Surrogate-model predictions

Sb$_\text{C}$-O$_\text{C}$ in 4H-SiC was studied in ML-estimated DFT-HSE06 (remark: shallow levels aren't counted), where its (3+/+) defect level below the bottom of the conduction band equals 1.86 eV.
Within ML-estimated DFT-HSE06, N$_\text{O}$-Cu$_\text{Zr}$ in monoclinic ZrO$_{2}$ (remark: shallow levels aren't counted) is found to have a (2-/3-) defect level below the bottom of the conduction band of 2.37 eV.